Machine-learning estimates, not calculations

crystal & functional & remark & work of separation (WoS) [J/m2] \\
\hline
ScGe(010)/Fe$_3$Al(110) interface & ML-estimated r2SCAN+rVV10 & - & 2.77 \\
Pm-3m ErMg(110) on Cmcm ZrSi2(021) & ML-estimated r2SCAN+rVV10 & - & 2.77 \\
V(100)/YGe(001) interface & ML-estimated r2SCAN+rVV10 & - & 2.6 \\
P-4m2 InGaAs2(100) [zincblende (110)] on I-42d CdSnP2(110) & ML-estimated r2SCAN+rVV10 & - & 1.62 \\
YPt$_2$(110)/Cr$_2$AlC(0001) interface & ML-estimated r2SCAN+rVV10 & - & 4.02 \\
PtIn$_2$(111)/Sc$_5$Si$_3$(0001) interface & ML-estimated r2SCAN+rVV10 & - & 2.35 \\
P42/mnm MoO2(101) on I4/mmm Hf3Te2(001) & ML-estimated r2SCAN+rVV10 & - & 0.62 \\
Cu(100)/Nb$_6$C$_5$(11$\bar{1}$) interface & ML-estimated r2SCAN+rVV10 & - & 3.16 \\
Nb$_3$Te(111)/PbSe(111) interface & ML-estimated r2SCAN+rVV10 & this method failed a lab check: work of separation & 2.19 \\
Tm(0001)/monoclinic ZrO$_2$(110) interface & ML-estimated r2SCAN+rVV10 & this method failed a lab check: work of separation & 2.21 \\
monoclinic Al$_2$O$_3$(100)/MgGeP$_2$(001) interface & ML-estimated r2SCAN+rVV10 & - & 0.49 \\
Fe(110)/KErTe$_2$(10$\bar{1}$4) interface & ML-estimated r2SCAN+rVV10 & this method failed a lab check: work of separation & 1.46 \\
Co$_2$FeAl(110)/cubic CdS(110) interface & ML-estimated r2SCAN+rVV10 & this method failed a lab check: work of separation & 1.87 \\
GaO$_2$H(100)/SnTe(111) interface & ML-estimated r2SCAN+rVV10 & - & 0.23 \\
R-3c Al2O3(0001) on R-3m KSmS2(0001) & ML-estimated r2SCAN+rVV10 & - & 0.74 \\
Fm-3m NbN(100) on P6/mmm LaCu2(10-11) & ML-estimated r2SCAN+rVV10 & - & 1.9 \\